Estimated by a model fitted to DFT

beta-Ga$_2$O$_3$ (C2/m), silicon–carbon defect pair (Si$_{Ga}$–C$_{Ga}$) by estimated HSE06 (remark: shallow levels aren't counted) => (0/+2) transition level above the valence band 4.07 eV
β-Si$_3$N$_4$ (P6$_3$/m), zirconium–barium defect pair (Zr$_{Si}$–Ba$_{Si}$) by ML-HSE06 => pairing energy (Ba$_{Si}^{0}$ + Zr$_{Si}^{0}$ ⇌ (Ba$_{Si}$-Zr$_{Si}$)$^{0}$, energy cost of separating the pair) 0.78 eV
CdTe (F-43m), Cu migration by the interstitial mechanism, zinc-blende, charge +2 by surrogate HSE06 => migration barrier 0.44 eV
monoclinic HfO2 (P21/c), C on O's site next to Na on Hf's site by estimated HSE06 => pairing energy (C$_{O}^{+4}$ + Na$_{Hf}^{-3}$ ⇌ (C$_{O}$-Na$_{Hf}$)$^{+1}$, energy cost of separating the pair) 4.01 eV
ZrSiO$_4$ (I4$_1$/amd), zirconium–silicon divacancy (V$_{Zr}$–V$_{Si}$) by ML-predicted HSE06 => pairing energy (V$_{Si}^{0}$ + V$_{Zr}^{+1}$ ⇌ (V$_{Si}$-V$_{Zr}$)$^{+1}$, energy cost of separating the pair) 1.64 eV
ordered Hf$_{0.5}$Zr$_{0.5}$O$_2$ (Pc), scandium–calcium defect pair (Sc$_{Hf}$–Ca$_{Zr}$), ordered alloy phase by estimated HSE06 => pairing energy (E$_F$ at midgap, energy cost of separating the pair) -0.27 eV
SnO2 (P42/mnm), Fe migration by the interstitial mechanism, rutile, charge +1 by ML-estimated r²SCAN => migration barrier 0.25 eV
alpha-Al$_2$O$_3$, phosphorus–germanium defect pair (P$_{Al}$–Ge$_{Al}$) by ML-predicted HSE06 (remark: shallow levels aren't counted) => (+1/+3) transition level above the valence band 4.21 eV